Machine-learning estimates, not calculations

With ML-estimated r2SCAN+rVV10, we obtain for Pm-3m RbGeI3(100) on Pnma SrSnO3(010) a separation work of 0.83 J/m².
With ML-estimated r2SCAN+rVV10, we obtain for a tetragonal CoSn$_{2}$(110)/fcc Ag(100) junction a separation work of 1.67 J/m².
With ML-estimated r2SCAN+rVV10, we obtain for P63/mmc Tb(0001) on Cmcm Hf3AlN(001) a separation work of 2.9 J/m².
Calculations on P63mc InN(11-20) on I-42m Cu2ZnGeSe4(101) with ML-estimated r2SCAN+rVV10 yield a separation work of 1.14 J/m².
With ML-estimated r2SCAN+rVV10, we obtain for a hexagonal Nb$_{3}$Te$_{4}$(10$\bar{1}$0)/hexagonal Li$_{3}$P(0001) junction (remark: this method failed a lab check: work of separation) a separation work of 0.95 J/m².
With ML-estimated r2SCAN+rVV10, we obtain for Cmcm Nb2B3(010) on P-3m1 Sc2C(01-11) a separation work of 4.13 J/m².
With ML-estimated r2SCAN+rVV10, we obtain for a B20 PdGa(110)/rock-salt MgO(100) junction (remark: this method failed a lab check: work of separation) a separation work of 0.64 J/m².
Calculations on a cubic Ir(100)/cubic NaBr(100) junction with ML-estimated r2SCAN+rVV10 (remark: this method failed a lab check: work of separation) yield a separation work of 0.53 J/m².
Calculations on Fm-3m Pb(100) on P-1 HfZrO4(001) [baddeleyite (001)] with ML-estimated r2SCAN+rVV10 (remark: this method failed a lab check: work of separation) yield a separation work of 0.61 J/m².
With ML-estimated r2SCAN+rVV10, we obtain for a fcc Ac(111)/β-W(100) junction a separation work of 3.39 J/m².
Calculations on an AlB2-type YSi$_{2}$(11$\bar{2}$0)/rhombohedral RbNdO$_{2}$(10$\bar{1}$4) junction with ML-estimated r2SCAN+rVV10 (remark: this method failed a lab check: work of separation) yield a separation work of 0.82 J/m².
Calculations on a monoclinic TaON(100)/cubic Y$_{2}$Ti$_{2}$O$_{7}$(100) junction with ML-estimated r2SCAN+rVV10 yield a separation work of 1.88 J/m².
With ML-estimated r2SCAN+rVV10, we obtain for an α2-Ti$_{3}$Al(0001)/hexagonal LaCu$_{2}$(10$\bar{1}$0) junction a separation work of 3.07 J/m².
With ML-estimated r2SCAN+rVV10, we obtain for a trigonal CaMg$_{2}$Sb$_{2}$(0001)/rhombohedral InSe(0001) junction a separation work of 0.32 J/m².
With ML-estimated r2SCAN+rVV10, we obtain for a C15 NdPt$_{2}$(110)/orthorhombic GdAlO$_{3}$(100) junction (remark: this method failed a lab check: work of separation) a separation work of 1.99 J/m².
With ML-estimated r2SCAN+rVV10, we obtain for I4/mmm Rb2HgO2(001) on P-3m1 CaMg2Bi2(0001) a separation work of 0.55 J/m².